{"compound": "a-Si–Ta–La–O (15.4 at.% Si, 13.5 at.% Ta, 2.5 at.% La and 68.5 at.% O)", "method": "ML-r²SCAN", "remark": "a learned potential made the glass", "formation energy [eV/atom]": -3.00}